ML estimates for possibly hypothetical materials (not simulated directly).

When Gd2ZrO5 (No. 62) is calculated with ML-r²SCAN, the minimum lattice thermal conductivity is 1.19 W m-1 K-1.